Estimated by a model fitted to DFT

HfO2, +3 state of mobile interstitial N, monoclinic; surrogate r2SCAN; migration energy 1.93 eV